Se in Ni at 700 K by ML-r2SCAN → free energy of segregation to grain boundaries -0.89 eV
Tc in Cu at 550 K by ML-r2SCAN → free energy of segregation to grain boundaries -0.30 eV